{"compound": "tetragonal AgHg2InSe4 (001)", "space_group": "No. 121", "method": "ML-DFT-r2SCAN", "surface energy per unit area [J m⁻²]": 0.17}
{"compound": "a-Hf15.1Zr10.3Ta6.8O67.8", "method": "ML-r2SCAN+rVV10", "remark": "a learned potential made the glass", "energy of formation ΔEf [eV/atom]": -3.55}
{"compound": "tetragonal Pd12Au3Sb (101)", "space_group": "No. 123", "method": "ML-DFT-r2SCAN", "surface energy per unit area [J m⁻²]": 1.49}
{"compound": "crystalline Hf3Mn electrode on a-HfO2", "method": "ML-DFT-r2SCAN", "remark": "a learned potential made the glass", "unrelaxed work of adhesion [J m⁻²]": 4.04}
{"compound": "Rh electrode on a-Al2O3, with 4.5 interfacial O atoms per nm²", "method": "ML-DFT-r2SCAN", "remark": "a learned potential made the glass; this method failed a lab check", "EWF [eV]": 5.79}
{"compound": "Rh(001) on MgO(001) (rock salt structure)", "method": "ML-r2SCAN+rVV10 with HSE06 band edges", "Ec − EF at the interface [eV]": 3.75}
{"compound": "Ge2AsAuS7", "space_group": "P21/c", "method": "ML-r2SCAN+rVV10", "remark": "without LO-TO splitting", "highest phonon wavenumber at q = 0 (without LO–TO splitting) [cm⁻¹]": 455}
{"compound": "orthorhombic Hf3NiCo2Ga2Mg", "space_group": "No. 38", "method": "ML-DFT-r2SCAN", "rigidity modulus [GPa]": 63}
{"compound": "Sr5Ge3/AlGaAs2(001) Schottky junction", "method": "ML-r2SCAN with HSE06 band edges", "remark": "this method failed a lab check", "Ec − EF at the interface [eV]": 0.89}
{"compound": "1T-TaS2 contact to ML h-BN", "method": "ML-r2SCAN+rVV10 with HSE06 band edges", "remark": "this method failed a lab check", "Ec − EF at the interface [eV]": 3.93}
{"compound": "amorphous Ta50As33Y17 oxide", "method": "ML-DFT-HSE06", "remark": "a learned potential made the glass", "predicted bandgap energy with band tails included [eV]": 4.74}
{"compound": "a-Bi20.3Ga12.6Zn5.3Te2.4O59.4", "method": "ML-r2SCAN+rVV10", "remark": "a learned potential made the glass", "mass density [g/cm³]": 7.17}
{"compound": "triclinic C9H15NO4", "space_group": "No. 2", "method": "ML-HSE06, on the structure from r2SCAN+U", "high-frequency dielectric constant": 2.45}
{"compound": "orthorhombic YCoO3", "space_group": "No. 54", "method": "ML-DFT-HSE06", "predicted E_gap [eV]": 3.05}
{"compound": "YCrO3(001) covered by CuAlSe2(110)", "method": "ML-r2SCAN+rVV10 with HSE06 band edges", "VBM of the film relative to the substrate [eV]": 1.59}
{"compound": "tetragonal Li3Pd2", "space_group": "No. 139", "system": "neutral Pd monovacancy (V_Pd), palladium-rich environment", "method": "ML-DFT-r2SCAN", "formation energy E_f [eV]": 1.19}